At the ML-DFT-r2SCAN level, trigonal Ho2MgAg3 intermetallic (P-3m1, No. 164) (remark: 4f levels left out) shows an estimated Eg of 0.00 eV.